Te2Se3S2O3 (P1, #1) | ML-r²SCAN+SOC | r2SCAN-calculated gap including spin-orbit effects: 1.32 eV
Ge13H9ClFAsO (Cc, #9) | ML-r²SCAN+SOC | r2SCAN-calculated gap including spin-orbit effects: 1.51 eV
ordered MgTe0.25Se0.75 (P-43m, #215) | ML-r²SCAN+SOC | r2SCAN-calculated gap including spin-orbit effects: 2.72 eV
PmSnNbO6 (P312) | ML-r²SCAN+SOC (remark: 4f levels left out) | r2SCAN-calculated gap including spin-orbit effects: 3.44 eV
Sn3PbI8 (R-3m, #166) | ML-r²SCAN+SOC | r2SCAN-calculated gap including spin-orbit effects: 1.65 eV
RbAg3I4O12 (R32, #155) | ML-r²SCAN+SOC | r2SCAN-calculated gap including spin-orbit effects: 2.68 eV
Zn2SrRb2S4 (C2/m, #12) | ML-r²SCAN+SOC | r2SCAN-calculated gap including spin-orbit effects: 2.74 eV
C16H16P2O4 (P-1, #2) | ML-r²SCAN+SOC | r2SCAN-calculated gap including spin-orbit effects: 3.72 eV
InNa2TlO5 (Immm, #71) | ML-r²SCAN+SOC | r2SCAN-calculated gap including spin-orbit effects: 0.88 eV
Ba2CaIn2P4 (C2/m) | ML-r²SCAN+SOC | r2SCAN-calculated gap including spin-orbit effects: 0.73 eV
calcium titanium trioxide (C2/c, #15) | ML-r²SCAN+SOC | r2SCAN-calculated gap including spin-orbit effects: 3.94 eV
Sn2Mg6Hf4Sr3O21 (I4/mmm, #139) | ML-r²SCAN+SOC | r2SCAN-calculated gap including spin-orbit effects: 4.04 eV
AuKSe2 (P4/mbm, #127) | ML-r²SCAN+SOC | r2SCAN-calculated gap including spin-orbit effects: 1.00 eV
Na3PdBr5 (P4/mbm) | ML-r²SCAN+SOC | r2SCAN-calculated gap including spin-orbit effects: 1.42 eV
CdCa2SbP (Cmc2_1, #36) | ML-r²SCAN+SOC | r2SCAN-calculated gap including spin-orbit effects: 0.84 eV
SrTi3Zn2O9 (C2/m) | ML-r²SCAN+SOC | r2SCAN-calculated gap including spin-orbit effects: 2.68 eV